Machine-learning estimates for possibly hypothetical materials:

cubic CuI(110) covered by RbH(100) / ML-r2SCAN+rVV10 with HSE06 band edges / valence offset (film less substrate): 0.31 eV